These calculated values have been blurred a little, so none is exact

[approximate HSE06] HfO2 in Pca21, one C atom in place of a host O atom as a nearest neighbour of the Zr_Hf substitutional defect (remark: the host may rearrange around C_O–Zr_Hf(+4); C_O–Zr_Hf(+4) may not be converged; the host may rearrange around C_O(+4)): fixed-charge binding energy (q = +4) = -0.12 eV
[approximate HSE06] monoclinic Ga2O3, nearest-neighbor pair of an O vacancy and a vacancy on the O site: energy released by the reaction v_O(0) + v_O(0) → v_O–v_O(0) = -0.29 eV